Estimated by a model fitted to DFT

crystal & symmetry & case & theory & remark & result \\
\hline
4H-SiC & - & gallium-on-silicon substitution paired with a tin-on-silicon substitution & estimated DFT-HSE06 & shallow levels aren't counted & charge-state transition level (0/−) referenced to the VBM 0.29 eV \\
ferroelectric orthorhombic HfO2 & - & nitrogen-on-oxygen substitution paired with a scandium-on-hafnium substitution & surrogate DFT-HSE06 & - & pairing energy for N_O⁻ + Sc_Hf⁻ → (N_O-Sc_Hf)²⁻ (positive if bound) -0.37 eV \\
wurtzite AlN & P63mc & B on Al's site next to O on N's site & ML-DFT-HSE06 & - & pairing energy for B_Al⁰ + O_N⁻ → (B_Al-O_N)⁻ (positive if bound) 0.9 eV \\
wurtzite GaN & - & carbon-on-gallium substitution paired with a fluorine interstitial & ML-estimated DFT-HSE06 & - & pairing energy for C_Ga⁺ + F_i⁰ → (C_Ga-F_i)⁺ (positive if bound) 1.74 eV \\
ZB GaAs & - & iron-on-gallium substitution paired with a gallium-on-arsenic antisite defect & ML-predicted DFT-HSE06 & - & pairing energy for Fe_Ga⁰ + Ga_As⁻ → (Fe_Ga-Ga_As)⁻ (positive if bound) 0.82 eV \\
monoclinic ZrO2 & - & migration of the selenium interstitial, +2 charge state & ML-predicted DFT-r2SCAN & - & migration barrier 2.57 eV \\
α-quartz SiO2 & - & phosphorus-on-oxygen substitution paired with a copper interstitial & ML-DFT-HSE06 & shallow levels aren't counted & charge-state transition level (2+/+) referenced to the VBM 1.34 eV \\
ordered Hf0.5Zr0.5O2 & Pc & lithium-on-zirconium substitution paired with a sulfur-on-oxygen substitution, an ordered alloy & ML-estimated DFT-HSE06 & - & pairing energy for Li_Zr⁻ + S_O⁶⁺ → (Li_Zr-S_O)⁵⁺ (positive if bound) 5.45 eV \\
beta-Si3N4 & - & lithium-on-silicon substitution paired with a sodium-on-silicon substitution & ML-predicted DFT-HSE06 & shallow levels aren't counted & charge-state transition level (4−/5−) referenced to the VBM 3.36 eV \\
h-BN & - & molybdenum-on-boron substitution paired with a missing boron atom & ML-DFT-HSE06 & - & pairing energy for neutral pair from neutral constituents (positive if bound) 5.24 eV \\
zinc-blende ZnTe & - & migration of the sulfur interstitial, neutral & ML-estimated DFT-r2SCAN & - & migration barrier 0.67 eV \\